Surrogate-model predictions

| Compound | Case | Theory | Remark | Transition level above valence band (+1/0) [eV] |
|---|---|---|---|---|
| hexagonal BN | Hf_{B}-O_{N} pair | surrogate HSE06 | shallow levels aren't counted | 2.91 |